Throughout this document, values are a machine-learned model's estimates of what the named functional would produce, not calculations or measurements. Some random noise has been added.

Turning to Se at a site normally held by P and interstitial Ti side by side in zinc-blende InP, the ML-estimated HSE06 defect-pair binding energy (all species neutral, positive for attraction) amounts to -0.1 eV.
For a substitutional Al atom at the CaGe (CrB type)/Si(110) interface (remark: an idealized interface), the best-site segregation energy at the ML-estimated r2SCAN level of theory is -0.9 eV.
For the nearest-neighbour pair of the Zr_i defect and an interstitial O atom in C (Fd-3m), we find the ML-estimated HSE06 binding energy (neutral pair relative to its separate neutral parts, positive if bound) to be about 5.2 eV.
In this work, the solute segregation energy (energy with the dopant at its preferred interface site less that with it in the semiconductor) for the Au interstitial located at the Si(110)/ZrSi boundary (remark: an idealized interface) at the ML-estimated r2SCAN level is -2.4 eV.
Method: ML-estimated r2SCAN; property: segregation energy (best interface site versus semiconductor bulk, negative values favour pile-up); structure: As occupying one Si site where amorphous Zn0.7Zr0.3O1.3 meets Si(001) (remark: an idealized interface; a learned potential made the glass); value: about -0.6 eV.
Within the ML-estimated r2SCAN approximation, the film-substrate work of separation (including relaxation, with the impurity remaining on the surface where it is more stable) for rock salt-type TaN(001) covered first with 13.9 atoms/nm² of S and then with Cr(110) (remark: not checked against measurements) takes the value 0.48 J/m².
Property: film-substrate work of separation (including relaxation, with the impurity remaining on the surface where it is more stable); system: a layer of Sr(111) on a substrate of C-ended tungsten carbide-type WC(0001) with an amount of N equivalent to 0.57 ML sandwiched between them (remark: this method has passed no lab check, and failed one on pairs that react); ML-estimated r2SCAN+rVV10 value: 3.31 J/m².
For the P-on-Ti substitution in the first coordination shell of a vacant O site in TiO2 (P42/mnm), the ML-estimated HSE06 association energy (energy released on pairing, with all species neutral) is 1.2 eV.
The table lists the ML-estimated HSE06 pairwise binding energy for La substituting for Zn and a vacancy on the Zn sublattice side by side in ZnS (remark: all defects neutral) as 4.0 eV.
In ML-estimated r2SCAN, the segregation energy (dopant energy at the best interface site minus that inside the semiconductor) associated with Bi at a site normally held by Ge at an interface site in the amorphous HfO2/Ge(001) stack (remark: an idealized interface; a learned potential made the glass) is -0.36 eV.
We report the ML-estimated HSE06 neutral-pair binding energy (positive when the pair is more stable than its separate neutral parts) for a single B interstitial with the Co-on-Si substitution as its nearest neighbour in SiGe (F-43m) as 2.63 eV.
The pair binding energy (neutral charge states, negative if unbound) for a pair of adjacent defects in HfSiO4 (I41/amd) comprising Na on the Hf sublattice and the Ni_Hf substitutional defect, according to ML-estimated HSE06, is 1.10 eV.
We consider SiGe (F-43m) with the W-on-Ge substitution sitting right next to Ba substituting for Ge, for which the ML-estimated HSE06 pair binding energy (neutral charge states, negative if unbound) is 1.17 eV.
Evaluating the pair stabilization energy (energy saved by combining two neutral defects into a neutral complex) for a pair of adjacent defects in SiGe, ordered as zinc blende (the real alloy is random) comprising a single Nb atom replacing Ge and N occupying one Ge site with ML-estimated HSE06 gives about 0.8 eV.
Going by ML-estimated HSE06, the binding energy (neutral pair relative to its separate neutral parts, positive if bound) for bixbyite Sc2O3 with a single La atom replacing Sc sitting right next to the O interstitial should be 0.76 eV.
Within the ML-estimated HSE06 approximation, the binding energy (separated minus paired, all defects neutral) for the nearest-neighbour pair of one Ta atom in an interstitial position and an extra vanadium atom between lattice sites in silicon takes the value 0.6 eV.
With the ML-estimated r2SCAN functional, the dopant segregation energy (best interface site relative to the semiconductor interior, negative if the interface is preferred) for Ti at an interstitial site at the interface between Er and Si(111) (remark: an idealized interface) works out to -0.7 eV.
